Estimates, from a fitted model

Columns: ML-estimated characteristic Debye temperature [K]; ML-estimated formation energy [eV/atom]; ML-estimated hardness H [GPa]
LiPt₃Ge₂: 227, -0.52, 5.2
K₀.₉₂Ca₀.₀₈: 95.8, -0.02, 0.13
LaPt₀.₃₆Si₁.₆₄: 341, -0.95, 5.8
Gd₂MgTe₄ (space group Pnma): 179, -1.44, 1.9
Si₁.₉₄Sn₀.₀₆Te: 243, -0.09, 2.9
SbP2: 277, -0.05, 3.6
ZrNi₂Sn₀.₀₁Ga₀.₉₉: 298, -0.54, 6.2
V₂N₃: 676, -0.81, 14
PO2: 350, -2.17, 5.2
TmO₆Si₆: 519, -2.16, 11
Ca2Mn3P2O2: 363, -1.72, 5.9
K2GeSe3 (space group Cc): 167, -1.00, 1.1
MgCePd₄: 252, -0.74, 4.6
LaSr0.58Ba0.42NiO4: 373, -2.69, 7.2
Al₀.₉₄₉₂Ni₀.₈₇₂₆Ti₀.₁₇₂₉Se₀.₀₀₅₃ (space group Pm-3m): 503, -0.60, 6.2
Cr₇B₃: 802, -0.30, 15